Estimated by a model fitted to DFT

{"formula": "monoclinic HfO2", "case": "Mg on the Hf site paired with an O self-interstitial (Mg_Hf–O_i)", "xc": "estimated HSE06", "association energy for Mg_Hf[0] + O_i[+] -> (Mg_Hf–O_i)[+] (energy released on pairing) [eV]": 1.33}